These notes report only estimates from a machine-learned model of what the named methods would give, not calculations or measurements. Some random noise has been added.

In surrogate HSE06, the total binding energy (energy released on assembling the neutral cluster from isolated neutral defects) associated with a single PIn3V defect in Ge (germanium) is 4.4 eV.
At the surrogate r2SCAN+rVV10 level, the relaxed separation work for a film of Y(0001) on HfC(001) (rock salt type) with 9.3 atoms of carbon per square nanometre at the interface (remark: this method has passed no lab check, and failed one on pairs that react) is about 1.9 J/m2.
The surrogate HSE06 functional places the binding energy (positive if they attract) (between neutral defects) for a chlorine interstitial adjacent to a substitutional silver impurity at the silicon site in zinc-blende SiC at about 2.27 eV.
Within surrogate r2SCAN+rVV10, the relaxed work of separation (cost per unit area of detaching the film, with the impurity on the more favourable face) for the Pt(111)/IrO2(110) (rutile type) boundary decorated with chlorine at a coverage of 0.58 ML (remark: this method has passed no lab check, and failed one on pairs that react) comes to 1.2 J/m2.
Based on surrogate r2SCAN+rVV10, the relaxed work of separation for the Ir(111)/ZnTiO3(0001) (ilmenite type) interface with carbon at a coverage of 3/4 ML (remark: this method failed a lab check: a work of adhesion's change between two substrates) is estimated at 1.1 J/m2.
Based on surrogate HSE06, the binding energy (positive if they attract) (between neutral defects) for Mn on Si's site next to Pt on Ge's site in zinc-blende SiGe (F-43m, an ordered alloy) is estimated at 0.6 eV.
What does surrogate r2SCAN give for the minimum segregation energy (interface minus semiconductor interior, at the most favourable site) of a single selenium atom replacing Si at the ScGe/SiGe(001) interface (remark: an idealized interface)? about -0.96 eV.
Surrogate HSE06 predicts the neutral-interstitial binding energy for the silver interstitial bound to a single Ge4V defect in Si to be 4.2 eV.
For the Co–C complex (Co_i–C_i) in diamond cubic Si, surrogate HSE06 gives the binding energy of the complex for neutral defects (energy released on pairing) as 1.56 eV.
Estimated interface segregation energy (referenced to the dopant inside the semiconductor, negative if the best interface site attracts it) for an extra silver atom between lattice sites in the interfacial region of MoIr3/SiGe(001) (remark: an idealized interface) (surrogate r2SCAN): -2.0 eV.
For the (N_As + B_i) complex in cubic BAs, the binding energy (positive if they attract) (between neutral defects) expected from surrogate HSE06 is 4.26 eV.
For a system consisting of the Na(110)/Si-terminated CoSi(111) (FeSi type) boundary decorated with 8.3 hydrogen atoms per square nanometre (remark: this method has passed no lab check, and failed one on pairs that react), the surrogate r2SCAN+rVV10 relaxed work of separation (impurity left on the energetically preferred surface) is about 1.3 J/m2.
In the case of gallium at a site normally held by Si at the YSb (rock salt)/Si(111) interface (remark: an idealized interface), the best-site segregation energy (interface minus semiconductor interior) from surrogate r2SCAN is -1.0 eV.
For a system consisting of WSe2 monolayer containing a single Se vacancy and germanium substituting for W as nearest neighbours, the surrogate HSE06 defect binding energy (pair and separate parts all uncharged, positive means bound) is 1.37 eV.
The surrogate HSE06 result for the binding energy for neutral defects (energy released on pairing) of a substitutional Cu atom complexed with a substitutional vanadium atom in diamond cubic Si (Fd-3m) is about 2.25 eV.
What does surrogate r2SCAN+rVV10 give for the separation energy per unit area (after relaxation, impurity kept on the side that minimizes the energy) of a film of W(110) on RhSi(001) (FeSi type) with hydrogen at a coverage of 0.92 ML at the interface (remark: this method has passed no lab check, and failed one on pairs that react)? 2.05 J/m2.
